## VBeCsS3 (010) (Cmcm, No. 63)
ML-r2SCAN meta-GGA results
surface energy γ: 0.25 J/m²

## Pd7Mg3P2 (130) (Cmmm, No. 65)
ML-r2SCAN meta-GGA results
surface energy γ: 1.17 J/m²

## RuNiAs (10-10) (P-62m, No. 189)
ML-r2SCAN meta-GGA results
surface energy γ: 1.64 J/m²

## Rb3Ce3Mg6Hg3O13 (P3m1), (11-20) surface
ML-r2SCAN meta-GGA results
surface energy γ: 0.75 J/m²

## Ti6RbTe8 (11-20) (P-3, No. 147)
ML-r2SCAN meta-GGA results
surface energy γ: 0.54 J/m²

## Mn3FeRh4 (Pmmm), (001) surface
ML-DFT (PBEsol) results
surface energy γ: 2.77 J/m²

## Nb4Cu2O11 (110) (C2221, No. 20)
ML-r2SCAN+U results
surface energy γ: 0.89 J/m²

## Mn6V2Zn3Co9ReW (Pmmm), (010) surface
ML-r2SCAN+rVV10 results
surface energy γ: 2.65 J/m²

## In2AuAg5 (201) (Pbam, No. 55)
ML-r2SCAN meta-GGA results
surface energy γ: 0.75 J/m²

## Ba4Tb2Cd3S10 (Cmc21), (111) surface
ML-r2SCAN meta-GGA results
surface energy γ: 0.62 J/m²

## CH3CsN2O (016) (P212121, No. 19)
ML-r2SCAN meta-GGA results
surface energy γ: 0.19 J/m²

## nickel oxide (NiO) (F-43m, No. 216), (111) slab
ML-r2SCAN meta-GGA results
surface energy γ: 1.22 J/m²

## Li14MnCu2Ag7F48 (R3m), (01-12) surface
ML-r2SCAN meta-GGA results
surface energy γ: 0.37 J/m²

## Pa12TmBi3O36 (110) (Cm, No. 8)
ML-r2SCAN meta-GGA results
surface energy γ: 0.97 J/m²

## KTeS3 (10-1) (P21/c, No. 14)
ML-r2SCAN+rVV10 results
surface energy γ: 0.24 J/m²

## HgMg2O3 (110) (I-43m, No. 217)
ML-r2SCAN+rVV10 results
surface energy γ: 1.05 J/m²

## ZrTa3BiO11 (Imma), (121) surface
ML-r2SCAN meta-GGA results
surface energy γ: 0.98 J/m²

## Al2MgSiP4 (102) (I-42m, No. 121)
ML-r2SCAN+rVV10 results
surface energy γ: 1.11 J/m²

## SnSc2O5 (001) (C2/c, No. 15)
ML-r2SCAN+D4 results
surface energy γ: 1.45 J/m²

## potassium silver carbonate (KAgCO3) (Pcca, No. 54), (021) slab
ML-r2SCAN+U results
surface energy γ: 0.31 J/m²

## Sn3Co2Zr3 (011) (Cmcm, No. 63)
ML-r2SCAN meta-GGA results
surface energy γ: 1.35 J/m²

## Co6TiSc (110) (Fm-3m, No. 225)
ML-r2SCAN meta-GGA results
surface energy γ: 2.16 J/m²

## SrO2 (P3121), (10-12) surface
ML-r2SCAN meta-GGA results
surface energy γ: 0.64 J/m²

## Y4HfZr3N4O8 (C2/m), (001) surface
ML-r2SCAN meta-GGA results
surface energy γ: 1.09 J/m²

## TlHfO5As (10-1) (P21/c, No. 14)
ML-r2SCAN meta-GGA results
surface energy γ: 0.68 J/m²

## VMo (010) (P21/m, No. 11)
ML-DFT (PBEsol) results
surface energy γ: 2.96 J/m²

## CdGd2SrO4F2 (0001) (R-3, No. 148)
ML-r2SCAN meta-GGA results
surface energy γ: 0.41 J/m²

## PtNi2Zn7Li2 (20-21) (P63/mmc, No. 194)
ML-r2SCAN meta-GGA results
surface energy γ: 1.18 J/m²

## Pd15Mg4V (113) (P4/mmm, No. 123)
ML-r2SCAN meta-GGA results
surface energy γ: 1.57 J/m²

## ThTaC2 (R-3m), (01-15) surface
ML-r2SCAN meta-GGA results
surface energy γ: 1.40 J/m²

## InPtPd2 (331) (Fm-3m, No. 225)
ML-r2SCAN meta-GGA results
surface energy γ: 1.53 J/m²

## La5Si3N (P63/mcm), (10-12) surface
ML-r2SCAN meta-GGA results
surface energy γ: 0.86 J/m²